Surrogate-model predictions for known or invented materials (not calculations)

With ML-r²SCAN with HSE06's shift, we obtain for glassy 77.6Al$_2$O$_3$-9.3Y$_2$O$_3$-13.1CaO (mol%) (remark: a learned potential made the glass; this method failed a lab check) an estimated Tauc bandgap E$_g$ of 5.73 eV.